Neural-network predictions for real and hypothetical materials (not first-principles results)

1. AlBa$_{2}$BiTe$_{5}$ [Cmc2$_{1}$]: ML-r2SCAN+rVV10 shear modulus 16 GPa
2. amorphous titanium-carbon-nitrogen-hydrogen (21 at.% Ti, 21 at.% C, 7 at.% N and 51 at.% H, mass density 2.563 g cm⁻³): ML-r2SCAN+rVV10 (remark: a learned potential made the glass) formation energy -0.2 eV/atom
3. amorphous arsenic-selenium-sulfur (50 at.% As, 44 at.% Se and 6 at.% S): ML-HSE06 (remark: a learned potential made the glass) predicted gap without tail states 2.1 eV
4. Bi$_{6}$O$_{12}$Pu [P$\bar{1}$], O self-interstitial, in the growth environment that most promotes this defect: ML-r2SCAN with HSE06 band edges (remark: further charges may be stable) formation energy with Fermi level in mid gap 1.0 eV
5. ordered Sn$_{0.125}$Si$_{0.875}$ (1 5 0) [Cmcm]: ML-r2SCAN+rVV10 surface energy 1.4 J/m2
6. Be$_{2}$O$_{8}$P$_{2}$V [Pm], diffusion of interstitial vanadium, ion charge: 2, path: the easiest: ML-r2SCAN on a learned potential's paths migration barrier 1.7 eV
7. C$_{6}$N$_{6}$O$_{3}$ [P2$_{1}$]: ML-r2SCAN mean electron effective mass 4 m_e
8. CaS$_{4}$Se [I222], Al substitutional on Ca, in the growth environment that most promotes this defect: ML-r2SCAN+rVV10 with HSE06 band edges (remark: further charges may be stable) formation energy with Fermi level in mid gap 1.5 eV
9. amorphous indium-tantalum-selenium (37 at.% In, 22 at.% Ta and 41 at.% Se): ML-r2SCAN with HSE06's shift (remark: a learned potential made the glass; this method failed a lab check) predicted Tauc gap 1.3 eV
10. PdSn$_{4}$/CdS(0001): ML-r2SCAN interface energy 0.4 J/m²
11. amorphous germanium-silicon-arsenic-tellurium-selenium (15 at.% Ge, 8 at.% Si, 43 at.% As, 16 at.% Te and 18 at.% Se): ML-r2SCAN+D3 (remark: a learned potential made the glass) predicted gap without tail states 1.3 eV
12. Ac$_{21}$Au$_{7}$O$_{47}$Ta$_{2}$ [C2/c]: ML-r2SCAN mean electron effective mass 2.1 m_e
13. a-Ga$_{0.5}$Be$_{0.5}$O$_{1.71}$N$_{0.19}$/Ga$_{2}$AsSb interface: ML-r2SCAN with hybrid band edges (remark: a learned potential made the glass; this method failed a lab check) electron barrier 1.6 eV
14. CuCP$_{5}$H$_{2}$ [P2$_{1}$/c]: ML-r2SCAN+rVV10 bulk modulus 38 GPa
15. a-La-Si-Al-Hf-O (cation ratio La:Si:Al:Hf = 28:27:26:19): ML-r2SCAN with HSE06's shift (remark: a learned potential made the glass; this method failed a lab check) predicted Tauc gap 6.1 eV
16. VPt$_{3}$/InGaAs$_{2}$(001): ML-r2SCAN interface energy 0.6 J/m²
17. MgTe [Fm-3m], Al on Mg's site, in the growth that favours it most: ML-r2SCAN+rVV10 with HSE06 band edges (remark: further charges may be stable) formation energy with Fermi level in mid gap 0.4 eV
18. a-Zn-Te-Hf-O (cation ratio Zn:Te:Hf = 53:38:9): ML-r2SCAN+rVV10 (remark: a learned potential made the glass) formation energy -1.7 eV/atom
19. ordered Hf$_{0.25}$Zr$_{0.75}$N [R$\bar{3}$m]: ML-r2SCAN formation energy -1.9 eV/atom
20. Mg$_{2}$Sr$_{5}$ (0 1 0) [Ibam]: ML-r2SCAN surface energy 0.4 J/m2
21. Bi$_{5}$Cs$_{4}$F$_{30}$Na$_{5}$Rb$_{6}$ [Fm$\bar{3}$m]: ML-r2SCAN hole mass 5 m_e
22. As$_{2}$Cs$_{2}$HfNi (1 1 2) [P$\bar{4}$m2]: an ML model of the study of adsorption in HSE06+D4 (starting from r2SCAN+rVV10's structures) adsorption energy of CO by HSE06+D4 -1.9 eV
23. CuMoTe$_{2}$ [P$\bar{3}$m1]: ML-r2SCAN phonon-limited resistivity at 300 K 74 μΩ cm
24. IK$_{2}$MgSb [P4/nmm]: ML-PBEsol predicted band gap 1.2 eV
25. amorphous As16Ge15Se55S14: ML-r2SCAN+D3 (remark: a learned potential made the glass) formation energy -0.1 eV/atom
26. cubic InP(110) with a tetragonal Sr$_{2}$TiO$_{4}$(001) overlayer: ML-r2SCAN+rVV10 with HSE06 band edges valence offset (film less substrate) -2.0 eV
27. AsCaGeSbSn [Pm]: ML-HSE06 predicted band gap 0.0 eV
28. GeMg$_{6}$Sn$_{2}$ [Immm]: ML-r2SCAN formation energy -0.3 eV/atom
29. MnNb$_{2}$O$_{8}$Sn$_{2}$ [C2/c], T/K = 300: ML-r2SCAN+U isotopically pure lattice thermal conductivity 2.0 W/(m K)
30. body-centered cubic elemental tantalum, Ga as a dilute alloying solute: ML-r2SCAN heat of solution from its element -0.4 eV
31. Co(0001) on Ta-ended Ta2N(10−11) (ε-Fe2N structure): ML-r2SCAN+rVV10 (remark: this method failed a lab check) work of separation 4.7 J/m²
32. Ga$_{0.3125}$In$_{0.6875}$As–Al$_{0.3125}$In$_{0.6875}$As heterointerface, coherently strained to (001)-oriented InAs: ML-HSE06 + spin-orbit coupling (remark: this method failed a lab check) hole barrier from the first layer into the second 0.2 eV